Surrogate-model predictions

Within ML-r2SCAN+rVV10, tetragonal W5Si3 (100) covered by rock-salt InTe (100) is found to have a work of separation of 1.57 J/m². orthorhombic BiF3 (101) covered by tetragonal FePt (100) was studied in ML-r2SCAN+rVV10 (remark: this method failed a lab check: work of separation), where its work of separation equals 1.06 J/m². orthorhombic Sr2Ge (001) covered by cubic LaS (100) was studied in ML-r2SCAN+rVV10 (remark: this method failed a lab check: work of separation), where its work of separation equals 0.82 J/m². hexagonal Nb2AlC (10-10) covered by β′-TaRu (101) was studied in ML-r2SCAN+rVV10, where its work of separation equals 3.61 J/m². the Cu (001)/Sc-terminated ScB2 (11−21) interface was studied in ML-r2SCAN+rVV10 (remark: this method has passed no lab check, and failed one on pairs that react), where its work of separation equals 2.98 J/m². Within ML-r2SCAN+rVV10, hexagonal Ho (0001) covered by cubic SrHg (110) is found to have a work of separation of 1.74 J/m². hexagonal MnTe (10-12) covered by triclinic In4Sn3O12 (001) was studied in ML-r2SCAN+rVV10, where its work of separation equals 1.45 J/m². cubic Ba2MgWO6 (100) covered by tetragonal SnF4 (001) was studied in ML-r2SCAN+rVV10, where its work of separation equals 0.68 J/m².